Neural-network predictions for known or invented materials (not calculations).

| formula | symmetry | case | functional | remark | result |
|---|---|---|---|---|---|
| LuYRh8B8 | P-4m2 | - | ML-r²SCAN | - | Debye temperature 488 K |
| Ti2Rh3Pd3 | Pmmm | - | ML-r²SCAN | - | reflectivity at 633 nm 66.2 % |
| Sr3Cu4Si4 | C2/m | - | ML-r²SCAN | - | largest intraband plasma frequency 4.42 eV |
| Zr5SrZn4 | C2/m | - | ML-r²SCAN | probably metallic, and in good metals electrons carry most of the heat | minimum lattice thermal conductivity 0.651 W/m·K |
| Mo3WS6O2 | Pm | - | ML-r2SCAN+rVV10 shifted to the HSE06 gap | - | n at 589 nm 4.06 |
| Rh(001) on V2O5(001) (shcherbinaite structure) | - | - | ML-r2SCAN+rVV10 | this method failed a lab check | Wad (capped at 2γ_metal) 1.17 J/m2 |
| YMg3Cu3 | P63/m | - | ML-r²SCAN | - | resistivity–mean free path product along the best axis 12.5 ×10⁻¹⁶ Ω m² |
| strontium nitride hydride (Sr2NH) | Fd-3m | - | ML-r²SCAN | - | Pugh's ductility index (B/G) 1.43 |
| Pd2CuAu3Ga3 | P-62m | - | ML-r²SCAN | - | imaginary part of the interband dielectric function at 0.75 eV 53 |
| Ce2YMn5V4B | P3m1 | - | ML-r²SCAN | - | transport spin polarization 11 % |
| Sr2Zn3Si2Pt3N8 | I41/a | - | ML-r2SCAN+SOC | - | spin-splitting coefficient αCB 0.0000 eV Å |
| Li2BeSnSe4 | I-4 | - | ML-r2SCAN shifted to the HSE06 gap | - | estimated excess of the optical onset over the energy gap 0.101 eV |
| BaMgB2O5 | P21 | - | ML-r2SCAN+SOC | - | VB spin-splitting coefficient α 0.0997 eV Å |
| Ti6Fe15Si17C6 | I-4 | - | ML-r²SCAN | - | E(lowest non-FM order) − E(FM) -7 meV per magnetic atom |
| In0.75Al0.25As0.3125P0.125Sb0.5625/ZnMgTe (31.25% Zn) heterostructure, strained to In0.375Ga0.625As (001) | - | - | ML-HSE06+SOC | - | estimated band gap Eg of In0.75Al0.25As0.3125P0.125Sb0.5625 0.60 eV |
| Cu5Mn | C2/m | - | ML-r²SCAN | - | Poisson's ratio 0.336 |
| YBiCu2O2Te2 | P4mm | - | ML-r²SCAN | - | electron effective mass including polaronic renormalisation 0.268 m_0 |
| Na2Zn2Be2Si3O11 | Imma | - | ML-r²SCAN | - | ionic permittivity 4.58 |
| LaTiClF6 | P21/m | - | ML-r²SCAN | - | density-of-states mass md* for holes 8.7 m_0 |
| Y2RhPt3Si4 | P-3m1 | - | ML-r²SCAN | - | Debye temperature 333 K |
| BiGeSe4 | P63/mmc | - | ML-r2SCAN+rVV10 | - | visible transmittance T_vis at a film thickness of 10 nm 41.0 % |
| Fe2(ScO4)Cl | P21/m | at 300 K | ML-r²SCAN | - | median lifetime of heat-carrying phonons 10.7 ps |
| Ca5Ge2N6 | C2/m | - | ML-r²SCAN | - | vibrational free energy at 50 K 61.7 meV/atom |
| La2CrSi2PdRuPt | Amm2 | - | ML-r²SCAN | - | Fermi velocity vF (rms) 3.10 ×10⁵ m/s |
| RbMnFeF6 | P321 | - | ML-r2SCAN+U | - | volume scaling exponent of the magnetic moment 0.04 |
| NaKRuF6 | C2221 | - | ML-r2SCAN shifted to the HSE06 gap | - | long-wavelength refractive index 1.538 |
| Pd3GeSb2 | P21/m | - | ML-r²SCAN | - | 400–700 nm absorption cross section per volume of a sphere in water in the small-particle limit 16.9 μm²/μm³ |
| K3Cs3CdCl8 | R-3m | - | ML-r²SCAN | - | me* (∥ ab) 0.57 m_0 |
| ZrLaCSb | P-3m1 | - | ML-r²SCAN | - | visible transmittance T_vis at a film thickness of 10 nm 32.2 % |
| ScAsI | P4/nmm | - | ML-r²SCAN | - | reflectivity at 650 nm 32.0 % |
| Cu4Au2SeO2 | Cmc21 | - | ML-r2SCAN+rVV10 | - | average interband contribution to Im(ε) in the 800–2500 nm range 12.3 |
| potassium ytterbium selenide (KYbSe2) | R-3m | - | ML-r2SCAN+rVV10 | - | density of states at the Fermi energy including spin-orbit interaction 0.78 per eV per atom |